Machine-learning estimates, not calculations

| compound | theory | remark | result |
|---|---|---|---|
| cubic Ir(110) grown on L12 NbIr₃(100) | ML-predicted r2SCAN+rVV10 | - | work of separation (WoS) 5.94 J/m^2 |
| I4/mmm TiGa3(001) on Pm-3m PbTiO3(110) | ML-predicted r2SCAN+rVV10 | this method failed a lab check: work of separation | work of separation (WoS) 2.09 J/m^2 |
| tetragonal Pt₃Ge(211) grown on L12 NbRh₃(110) | ML-predicted r2SCAN+rVV10 | - | work of separation (WoS) 4.78 J/m^2 |
| cubic SrTl(100) grown on tetragonal BaMoO₄(101) | ML-predicted r2SCAN+rVV10 | this method failed a lab check: work of separation | work of separation (WoS) 0.88 J/m^2 |
| Fd-3m MgCu2(111) on Fm-3m Na2Te(111) | ML-predicted r2SCAN+rVV10 | this method failed a lab check: work of separation | work of separation (WoS) 1 J/m^2 |
| tetragonal MgH₂(101) grown on orthorhombic BaCO₃(100) | ML-predicted r2SCAN+rVV10 | - | work of separation (WoS) 0.77 J/m^2 |
| bcc Cr(111) grown on hexagonal TaB₂(0001) | ML-predicted r2SCAN+rVV10 | - | work of separation (WoS) 4.71 J/m^2 |
| cubic YMg(110) grown on hexagonal NiSb(101̄0) | ML-predicted r2SCAN+rVV10 | - | work of separation (WoS) 2.38 J/m^2 |
| I41md TaAs(103) on R-3m RbLaS2(0001) | ML-predicted r2SCAN+rVV10 | this method failed a lab check: work of separation | work of separation (WoS) 0.37 J/m^2 |
| hexagonal SrAg₅(101̄0) grown on tetragonal WSi₂(101) | ML-predicted r2SCAN+rVV10 | - | work of separation (WoS) 1.95 J/m^2 |
| Ag(001) coating on YB-terminated aluminium diboride-type YB₂(112̄1) | ML-predicted r2SCAN+rVV10 | this method has passed no lab check, and failed one on pairs that react | interfacial cleavage energy 1.94 J/m^2 |
| cubic BeSe(110) grown on pyrochlore Gd₂Sn₂O₇(110) | ML-predicted r2SCAN+rVV10 | - | work of separation (WoS) 1.04 J/m^2 |
| CrB-type TaB(010) grown on rhombohedral MoS₂(0001) | ML-predicted r2SCAN+rVV10 | this method failed a lab check: work of separation | work of separation (WoS) 1.95 J/m^2 |
| Fm-3m DyH2(110) on Fm-3m Rh(110) | ML-predicted r2SCAN+rVV10 | - | work of separation (WoS) 3.58 J/m^2 |
| I4/mmm TiGa3(112) on Im-3m K(100) | ML-predicted r2SCAN+rVV10 | - | work of separation (WoS) 0.86 J/m^2 |
| orthorhombic InGaN₂(110) [wurtzite (10-10)] grown on hexagonal BeO(101̄0) | ML-predicted r2SCAN+rVV10 | - | work of separation (WoS) 0.94 J/m^2 |